compound & symmetry & functional & valence-band spin splitting [meV] \\
\hline
GaNbBr8 & Cmcm & ML-r2SCAN with spin–orbit coupling & 0.0 \\